Surrogate-model predictions

compound	functional	W_sep [J m⁻²]
Cmcm NiB(111) on Pm-3m ZrRu(110)	surrogate r2SCAN+rVV10	4.13
monoclinic Nb₂Se (001) on a hexagonal SrPd₅ (101̄0) substrate	surrogate r2SCAN+rVV10	2.3
P-62m CaAgAs(10-10) on P-3m1 CaMg2Sb2(10-11)	surrogate r2SCAN+rVV10	1.06
rhombohedral Pd₂₀Te₇ (112̄0) on a cubic Ca (111) substrate	surrogate r2SCAN+rVV10	2.58